Compound & Space group & System & Method & Mean lattice thermal conductivity with one isotope of each element at 300 K by the Boltzmann equation in r2SCAN [W/(m K)] \\
\hline
Li3Cu2Al5S10 & I-42d & temperature: 300 & ML-r2SCAN & 5.5 \\